Estimates, from a fitted model

Each compound, then its ML-estimated bandgap [electron volts]
CeAs₂N₂O₈ | 3.4
Ba₅Zn₃Ge₇S₂₂ | 3.3
In₀.₁₅Ga₀.₈₅As₀.₈P₀.₂ | 1.5
SrTlAs₀.₇P₀.₃S₄ | 2.4
SrCuSbSe₃ (Cmcm, No. 63) | 1.4
Sr2Sb2Te3O2 | 1.1
AlS₀.₁₄Te₀.₈₆ | 1.9
CsB₀.₄₆W₁.₅₄O₆ | 3.5